Predictions of a model fitted to DFT for known or invented materials

We ran ML-r²SCAN on the (111) surface of V3CoC2 [Pc] and found that its surface energy is 2.62 J/m2. We ran ML-r²SCAN on ScNbP [Pnma] and found that its shear modulus is 94 GPa. We ran ML-r²SCAN on Y$_2$TeSe$_2$ [P$\bar{1}$, #2] and found that its mean lattice thermal conductivity with one isotope of each element at 300 K by the Boltzmann equation in r2SCAN is 3.04 W/(m K). When glassy 44.7ZrO$_2$-20.5La$_2$O$_3$-31.1SiO$_2$-3.7Al$_2$O$_3$ (mol%) is calculated with ML-r2SCAN+rVV10 (remark: a learned potential made the glass), the Young's modulus is 96 GPa. When GdThTe6 [Pm] is calculated with ML-r2SCAN+rVV10, the estimated band gap is 0.00 eV. When an amorphous SiO$_2$–HfO$_2$ dielectric stack incorporating a layer of Ce–In–O with cation fractions of 50% Ce and 50% In is calculated with ML-r²SCAN (remark: a learned potential made the glass; this method failed a lab check; the HfO2 is largely crystalline), the threshold shift is -0.341 V. We ran ML-r2SCAN with HSE06 band edges on the Sn/c-BN(001) metal-semiconductor junction (remark: this method failed a lab check) and found that its electron barrier is 3.26 eV. We ran ML-r2SCAN with HSE06 band edges on N substituting for O ($\mathrm{N_{O}}$) in Sc$_4$Al$_2$O$_9$ [P2$_1$/c, #14] (remark: further charges may be stable) and found that its transition level above valence band (0/-1) is 2.29 eV. We ran ML-r²SCAN on glassy Y$_{0.64}$La$_{0.36}$O$_{0.913}$N$_{0.391}$ (remark: a learned potential made the glass) and found that its static dielectric constant is 23.3. When U2Ni2Ge [P4/mbm] is calculated with ML-r²SCAN, the estimated band gap is 0.00 eV. We ran ML-r2SCAN+rVV10 on amorphous Zn60Bi28Hf12 oxide (remark: a learned potential made the glass) and found that its Young's modulus is 71 GPa. We ran ML-r²SCAN on zirconium dissolved at low concentration in Mn [I$\bar{4}$3m, #217] and found that its heat of solution from its element is -0.18 eV. We ran ML-r2SCAN+rVV10 on Bi$_4$Te$_2$Se$_7$S [P$\bar{1}$, #2] and found that its shear modulus is 14.2 GPa. When tetragonal Ru$_2$Sn$_3$ is calculated with ML-r²SCAN, the hole mass is 0.39 m_e. When a film of Tl(0001) on Li$_2$SiO$_3$(100) (lithium metasilicate type) is calculated with ML-r2SCAN+rVV10 with HSE06 band edges, the electron barrier is 3.23 eV. When LaNi$_9$Zn$_2$ [P4/mbm, #127] is calculated with ML-r²SCAN, the shear modulus is 69 GPa. When Sb$_2$Ti$_3$O$_9$ [Cc, #9] is calculated with ML-r2SCANh, the electronic permittivity is 5.34. When a MnCuAl(100) slab [Amm2, #38] is calculated with an ML model of the study of adsorption in HSE06+D4 (starting from r2SCAN's structures), the adsorption energy of CO by HSE06+D4 is -1.33 eV. When NdTiZn3 [I4mm] is calculated with ML-r²SCAN, the formation energy is -0.26 eV/atom. We ran ML-r²SCAN on Pr$_{24}$Cr$_7$Pt [P4/mmm, #123] and found that its formation energy is 0.04 eV/atom. When Sc2Hg3SbPd12 [P3m1] is calculated with ML-r²SCAN, the estimated band gap is 0.00 eV. We ran ML-r²SCAN on CaIn$_2$O$_4$ [Fddd, #70] and found that its static dielectric constant is 14.3. We ran ML-r²SCAN on a-ZrO$_2$ with a crystalline CoN overlayer (remark: a learned potential made the glass) and found that its unrelaxed work of separation is 1.77 J/m². When the PbZr$_{0.25}$Ti$_{0.75}$O$_3$/SrZr$_{0.25}$Sn$_{0.75}$O$_3$ interface, coherently strained to (001)-oriented BaTiO$_3$ is calculated with an ML model of a dielectric-dependent hybrid with spin–orbit coupling (remark: this method failed a lab check), the electron barrier from the first layer into the second is 1.44 eV.